magnesium diarsenate [C2/c] by ML-r2SCAN meta-GGA => zone-center wavenumber ν_LO of the highest longitudinal mode 1009 1/cm
Mg2CoCr3Se8 [R-3m] by ML-r2SCAN meta-GGA => zone-center wavenumber ν_LO of the highest longitudinal mode 315 1/cm